Machine-learning estimates, not calculations

| Formula | Space group | System | Theory | Remark | Result |
|---|---|---|---|---|---|
| h-BN | - | pair made of a Cu atom occupying a B lattice site and a Si atom occupying a B lattice site | ML-HSE06 | - | binding energy (positive if they attract) (Cu_B(-1) + Si_B(+1) → Cu_B–Si_B(0)) 1.41 eV |
| calcium fluoride (CaF2) | No. 225 | O–Be defect pair (O_{i}–Be_{Ca}) | ML-predicted HSE06 | shallow levels aren't counted | transition level above valence band (0/-1) 4.15 eV |